Machine-learning estimates, not calculations

At the ML-r2SCAN+rVV10 level, Al<sub>3</sub>Sc(111)/Mo-terminated Mo<sub>3</sub>Si(110) (A15 type) (remark: this method has passed no lab check, and failed one on pairs that react) shows a reversible work per unit area to separate the interface into two free surfaces of 3.84 J/m2.
According to ML-r2SCAN+rVV10, orthorhombic SrNbO<sub>3</sub>(010) deposited on orthorhombic SrHfO<sub>3</sub>(101) (remark: this method failed a lab check: work of separation) has a work per unit area to separate the interface into two free surfaces of 2.95 J/m2.
According to ML-r2SCAN+rVV10, Pm-3m ThRh3(111) on Pm-3m HfIr3(111) has a work per unit area to separate the interface into two free surfaces of 4.94 J/m2.
At the ML-r2SCAN+rVV10 level, Ag(111)/Si-terminated La<sub>2</sub>SiO<sub>5</sub>(010) (X1 oxyorthosilicate type) (remark: this method failed a lab check: a work of adhesion's change between two substrates) shows a reversible work per unit area to separate the interface into two free surfaces of 0.68 J/m2.
According to ML-r2SCAN+rVV10, tetragonal CuInS<sub>2</sub>(101) deposited on rhombohedral NaRhO<sub>2</sub>(0001) has a work per unit area to separate the interface into two free surfaces of 0.77 J/m2.
According to ML-r2SCAN+rVV10, trigonal TiSe<sub>2</sub>(0001) deposited on rhombohedral LaCuO<sub>3</sub>(11-20) has a work per unit area to separate the interface into two free surfaces of 0.38 J/m2.
According to ML-r2SCAN+rVV10, I4/mmm ZrAl3(101) on Fd-3m PrMg2(110) has a work per unit area to separate the interface into two free surfaces of 2.37 J/m2.
At the ML-r2SCAN+rVV10 level, hexagonal Ti(0001) deposited on bcc Mo(110) shows a work per unit area to separate the interface into two free surfaces of 5.53 J/m2.